Compound & Symmetry & Theory & Elastic constant (C33) [GPa] \\
\hline
YSc2Rh & Cmcm & ML-r2SCAN & 100 \\
Tl5Bi7Sb9As & P-3m1 & ML-r2SCAN+rVV10 & 51 \\